Estimates for ideal, clean interfaces

formula; theory; remark; work of separation [J/m²]
LaMg2(100) deposited on Ta(110); estimated r2SCAN+rVV10; -; 2.57
HfS2(0001) deposited on SrCaSi(001); estimated r2SCAN+rVV10; -; 1.11
ScSi(010) deposited on RbDyS2(10-14); estimated r2SCAN+rVV10; this method failed a lab check: work of separation; 1.2
Fe(111) deposited on trigonal La2O3(01-11); estimated r2SCAN+rVV10; this method failed a lab check: work of separation; 1.7
I4/mmm TiGa3(001) on I-42d CuInS2(110); estimated r2SCAN+rVV10; this method failed a lab check: work of separation; 1.67
Zr(10-10) deposited on hexagonal MoTe2(0001); estimated r2SCAN+rVV10; this method failed a lab check: work of separation; 1.38
Pnnm PtGe2(110) on P63/mmc Ru(10-10); estimated r2SCAN+rVV10; -; 3.36
Fm-3m VH2(111) on P-3m1 ZrTe2(0001); estimated r2SCAN+rVV10; -; 0.55
Ru(10-11) deposited on MgAg(110); estimated r2SCAN+rVV10; -; 3.22
I41/amd Sn(110) on Fm-3m LaSb(100); estimated r2SCAN+rVV10; -; 0.99
MoN(10-10) deposited on perovskite CaSnO3(010); estimated r2SCAN+rVV10; this method failed a lab check: work of separation; 3.02
P-6m2 NbN(10-10) on C2/c SnNb2O6(100); estimated r2SCAN+rVV10; this method failed a lab check: work of separation; 0.37
Ag3Sn(100) deposited on CaTi2O4(010); estimated r2SCAN+rVV10; -; 1.63
Si3Ge(110) [diamond structure (100)] deposited on Bi2OS2(001); estimated r2SCAN+rVV10; -; 1.21
Im-3m V(110) on Pm-3m K3OI(110); estimated r2SCAN+rVV10; this method failed a lab check: work of separation; 0.37
Fe(110)–GeO2(110) (rutile structure) interface; estimated r2SCAN+rVV10; this method failed a lab check: a work of adhesion's change between two substrates; 1.88
Cmcm ScGe(001) on R-3c LaCuO3(10-14); estimated r2SCAN+rVV10; -; 3.79
TiGe2(111) deposited on Sc5Si3(10-10); estimated r2SCAN+rVV10; -; 2.57
Na(100) deposited on Pt2Ge3(100); estimated r2SCAN+rVV10; -; 1.4
Na(110) deposited on Ta2GaC(0001); estimated r2SCAN+rVV10; -; 1.52
AlTi4N3(0001) deposited on YNi2(100); estimated r2SCAN+rVV10; -; 4.08
Mg3Sb2(01-11) deposited on BaMg2Bi2(0001); estimated r2SCAN+rVV10; -; 0.59
TaSb2(20-1) deposited on Ti2O(01-11); estimated r2SCAN+rVV10; -; 2.32
Fm-3m ScS(100) on Pm-3m YZn(110); estimated r2SCAN+rVV10; -; 1.26